Machine-learning estimates, not calculations

When KCuO2(010) (Cmcm)/ZnCN2(110) (I-42d) is calculated with estimated r2SCAN+rVV10, the work of separation (WoS) is 0.27 J/m2.
When LaZn(111) (Pm-3m)/Mo(111) (Im-3m) is calculated with estimated r2SCAN+rVV10, the work of separation (WoS) is 3.23 J/m2.
When a film of Li(110) on V2C(111) is calculated with estimated r2SCAN+rVV10 (remark: this method has passed no lab check, and failed one on pairs that react), the interfacial cleavage energy is 2.16 J/m2.
When a film of Cr(110) on V2C(111) is calculated with estimated r2SCAN+rVV10 (remark: this method has passed no lab check, and failed one on pairs that react), the interfacial cleavage energy is 3.62 J/m2.
When Ru2Si(010) (Pnma)/Ta4AlC3(0001) (P6_3/mmc) is calculated with estimated r2SCAN+rVV10, the work of separation (WoS) is 5.43 J/m2.
When P4/mbm Ta3B2(111) on P4/mbm Nb3B2(111) is calculated with estimated r2SCAN+rVV10, the work of separation (WoS) is 7.32 J/m2.
When a film of Be(0001) on C-terminated W2C(110) is calculated with estimated r2SCAN+rVV10 (remark: this method has passed no lab check, and failed one on pairs that react), the interfacial cleavage energy is 2.86 J/m2.
When Pd(111) (Fm-3m)/V5Si3(100) (I4/mcm) is calculated with estimated r2SCAN+rVV10, the work of separation (WoS) is 4.91 J/m2.
When NdB6(111) (Pm-3m)/Pd2B(101) (Pnnm) is calculated with estimated r2SCAN+rVV10, the work of separation (WoS) is 2.17 J/m2.
We ran estimated r2SCAN+rVV10 on P-3m1 MgO2H2(0001) on Pmmm KAuO2(001) and found that its work of separation (WoS) is 0.26 J/m2.
When Au(001) on Mo-ended Mo2B(001) (CuAl2 structure) is calculated with estimated r2SCAN+rVV10 (remark: this method has passed no lab check, and failed one on pairs that react), the interfacial cleavage energy is 3.8 J/m2.
We ran estimated r2SCAN+rVV10 on PdSb2(100) (Pa-3)/Ti4O5(001) (I4/m) and found that its work of separation (WoS) is 1.4 J/m2.
When LaRh(010) (Cmcm)/TaRu(101) (P4/mmm) is calculated with estimated r2SCAN+rVV10, the work of separation (WoS) is 2.91 J/m2.
When Nb2AlC(0001) (P6_3/mmc)/WB2(0001) (P6_3/mmc) is calculated with estimated r2SCAN+rVV10, the work of separation (WoS) is 6.52 J/m2.
When Fd-3m ZrMo2(111) on C2/c Ta2O5(100) is calculated with estimated r2SCAN+rVV10 (remark: this method failed a lab check: work of separation), the work of separation (WoS) is 2.55 J/m2.
We ran estimated r2SCAN+rVV10 on Hf5Si3(10-10) (P6_3/mcm)/SrTl(110) (Pm-3m) and found that its work of separation (WoS) is 2.22 J/m2.